Surrogate-model predictions

Calculations on a substitutional fluorine atom paired with a substitutional indium atom (FSi–InSi) in c-Si with ML-estimated hybrid DFT (HSE06) yield a binding energy of the complex (F_Si^••• + In_Si′ ⇌ (F_Si-In_Si)^••, positive means attraction) of 2.51 eV.

Calculations on a germanium-for-molybdenum substitution paired with a niobium-for-molybdenum substitution (GeMo–NbMo) in molybdenite (MoS2) (space group P6_3/mmc) with estimated hybrid DFT (HSE06) yield a binding energy of the complex (Ge_Mo^× + Nb_Mo′ ⇌ (Ge_Mo-Nb_Mo)′, positive means attraction) of -0.07 eV.

Calculations on a tin-for-gallium substitution paired with beryllium at an interstitial site (Sn_Ga–Be_i) in wurtzite GaN (space group P6_3mc) with ML-estimated hybrid DFT (HSE06) yield a binding energy of the complex (neutral pair from neutral constituents, positive means attraction) of 0.06 eV.

With ML-hybrid DFT (HSE06), we obtain for a tellurium-for-oxygen substitution paired with vanadium at an interstitial site in fluorite CeO2 a binding energy of the complex (Te_O^× + vanadium_i′ ⇌ (Te_O-vanadium_i)′, positive means attraction) of 0.69 eV.